Approximate values from a learned model for materials that may not exist.

We ran ML-r²SCAN on WRb₄S₅ (P2₁/m) and found that its electronic permittivity by r2SCAN is 3.88.
We ran ML-r²SCAN on ordered Zr₁.₅Ti₀.₅PbO₆ (Pbcn) and found that its electronic permittivity is 5.70.